# Estimates from a network trained on simulations (not first-principles results)

SrRhZn (P-62m) | ML-r2SCAN meta-GGA | shear elastic modulus 28 GPa